Calculated results with some random noise added

Q: What does approximate HSE06 give for a complex of the Y-on-Al substitution and a single Al vacancy at nearest-neighbour separation in wurtzite AlN (space group P63mc) (remark: Y_Al–v_Al can rearrange into a lower defect)?
A: The transition level above valence band (0/-1) is 1.95 eV.

Q: What does approximate HSE06 give for a complex of the Ga vacancy and the N-on-P substitution at nearest-neighbour separation in zinc-blende GaP (remark: N_P–v_Ga can rearrange into a lower defect)?
A: The -1/-2 level, VBM-referenced is 0.6 eV.

Q: What does approximate HSE06 give for C on S's site next to P on S's site in bulk 2H-MoS2 (remark: C_S–P_S(-2) has its parts in two layers)?
A: The transition level above valence band (-1/-2) is 1.58 eV.

Q: What does approximate HSE06 give for substitutional Sr on the Zr site as a nearest neighbour of the Ta_Zr substitutional defect in monoclinic ZrO2 (space group P21/c)?
A: The position of the -1/-2 level above the VBM is 4.85 eV.